* InAs0.75P0.25/AlAs0.8125Sb0.1875 on InP(001): ML-HSE06+SOC (remark: this method failed a lab check) conduction band step from InAs0.75P0.25 to AlAs0.8125Sb0.1875 0.74 eV
* (11-1)-oriented ordered Cs0.5Li0.5F surface (C2/c), from the bulk band edges: ML-r2SCAN meta-GGA VBM depth below vacuum 6.68 eV
* Pt3Ta–amorphous Al2O3 interface: ML-r2SCAN meta-GGA (remark: a learned potential made the glass) unrelaxed Wad 1.69 J/m^2
* Ho2GaGe (P2_1/m): ML-r2SCAN meta-GGA shear modulus G 61 GPa
* Zr2SnP (R3m): ML-r2SCAN meta-GGA bulk modulus K 111 GPa
* ZrSbSe (Immm): ML-r2SCAN+rVV10 unscreened plasma frequency 1.67 eV
* P42/mnm TaO2(101) on Fm-3m PbS(100): ML-r2SCAN+rVV10 with HSE06 band edges (remark: this method failed a lab check) ΦBn -0.63 eV
* V3SBr4Cl3 (Cm): ML-HSE06 hybrid DFT estimated electronic band gap 2.24 eV